cuprous oxide (Pn-3m, cubic), Cu-site Zn by ML-HSE06 (remark: further charges may be stable) → ε(+1/0) − E_v 1.30 eV
MgZrN2 (I41/amd, tetragonal), Zr-site Nb by ML-r2SCAN with HSE06 band edges (remark: further charges may be stable) → ε(+1/0) − E_v 1.63 eV
lutetium orthovanadate (I41/a, tetragonal), native Lu interstitial by ML-r2SCAN with HSE06 band edges (remark: further charges may be stable) → ε(+1/0) − E_v 3.13 eV
copper antimony disulfide (Pnma, orthorhombic), Cu-site Nd by ML-r2SCAN+rVV10 with HSE06 band edges (remark: further charges may be stable; 4f levels left out) → ε(+1/0) − E_v 1.33 eV